Estimates for ideal, clean interfaces

ML-predicted r²SCAN+rVV10 gives YCu5(10-10)/In(101) an ideal work of separation (W_sep) of 2.1 J m-2.